{"compound": "CrCdS2", "space_group": "C2/c", "system": "(11-2)-oriented surface", "method": "ML-r2SCAN", "surface energy [J/m²]": 0.41}
{"compound": "Zr", "space_group": "P6_3/mmc", "system": "dilute solid solution of copper", "method": "ML-r2SCAN", "heat of solution from its element [eV]": 0.58}
{"compound": "Sr8Sc3B4Pt", "space_group": "P63/mmc", "method": "ML-PBEsol", "bulk modulus [GPa]": 24.4}
{"compound": "Ti-doped Ru at 550 K", "method": "ML-r2SCAN", "free energy of segregation to grain boundaries [eV]": -0.28}